The following values are all machine-learning estimates of the named functional's results, rather than calculations or measurements. Some random noise has been added.

Question: For Ni on Si(001) with a single Hf interstitial at the interface (remark: an idealized interface), what is the bulk-to-interface segregation energy in ML-predicted r2SCAN? Answer: about -3.9 eV.
Our ML-predicted r2SCAN+rVV10 estimate of the relaxed interfacial work of separation for the interface between In(101) and MnP-type NiSi(011) containing a sheet density of 1.2e15 Cr atoms per cm² (remark: this method has passed no lab check, and failed one on pairs that react) is 2.7 J/m².
If ML-predicted r2SCAN is used for an overlayer of Cu(111) on TiSi-ended Mn5Si3-type Ti5Si3(0001) with 6.3e14 Cl atoms per square centimetre at the buried interface (remark: not checked against measurements), the resulting film-substrate work of separation (including relaxation, with the impurity remaining on the surface where it is more stable) is 0.4 J/m².
What does ML-predicted HSE06 give for the neutral-interstitial binding energy of the defect in Si (Fd-3m) made by adding a single Ti interstitial to a dopant-vacancy complex of composition Se4V? 0.1 eV.
The neutral complex binding energy that ML-predicted HSE06 assigns to a single Pd interstitial next to a single Co atom replacing Ti in tetragonal SrTiO3 is 3.2 eV.
With ML-predicted HSE06, the neutral-state binding energy for a single Na interstitial and substitutional Al side by side in germanium is 1.1 eV.
If ML-predicted HSE06 is used for the first-neighbour pair formed by a single C atom replacing N and one S atom in place of a host N atom in AlN (P63mc), the resulting defect-pair binding energy (all species neutral, positive for attraction) is 4.52 eV.
With exchange and correlation described by ML-predicted r2SCAN+rVV10, the work of separation for Sn(100) on wurtzite-type ZnO(10-10) with C impurities at 3.4e14 cm⁻² where the two meet (remark: this method failed a lab check: a work of adhesion's change between two substrates) is 1.1 J/m2.
